Approximate values: calculated results with some random noise added.

This section concerns interstitial F at the In0.5Ga0.5As/InP(001) interface (0.72×10¹⁴ cm⁻²), whose E_seg (relative to bulk InP) in approximate r2SCAN meta-GGA is -0.1 eV.
As for Mg in place of Al, Ga or In at the interface of In0.5Al0.5As on In0.5Ga0.5As(001) (1.44×10¹⁴ per cm²), the E_seg (relative to bulk In0.5Al0.5As) with approximate r2SCAN meta-GGA comes out at -0.03 eV.
For Sc substituting for Al or Ga at the Al0.5Ga0.5As/GaAs(001) interface (0.78×10¹⁴ cm⁻²), approximate r2SCAN meta-GGA gives the E_seg (relative to bulk GaAs) as -0.15 eV.
For antimony occupying Ge or Si lattice sites at the interface of germanium on (110)-oriented silicon (1.59×10¹⁴ cm⁻²), we find the approximate HSE06 hybrid DFT solute segregation energy ΔE_seg referenced to a bulk-like site in Si to be 0.04 eV.
In approximate r2SCAN meta-GGA, the solute segregation energy ΔE_seg referenced to a bulk-like site in Si associated with phosphorus substituted for germanium or silicon at the interface of Si0.5Ge0.5 grown on Si(110) (1.19×10¹⁴ cm⁻²) (remark: the alloy is an ordered stand-in) is 0.1 eV.
We consider B substituting for Al, Ga or In at the In0.5Al0.5As/In0.5Ga0.5As(001) interface (1.44×10¹⁴ cm⁻²), for which the approximate r2SCAN meta-GGA E_seg (relative to bulk In0.5Ga0.5As) is about 0.0 eV.
The approximate r2SCAN meta-GGA value of the solute segregation energy ΔE_seg referenced to a bulk-like site in Si for the Si-on-Si0.75Ge0.25(001) heterojunction with Zn incorporated on an interfacial Ge or Si lattice site (0.83×10¹⁴ cm⁻²) (remark: the alloy is an ordered stand-in) is about -0.18 eV.
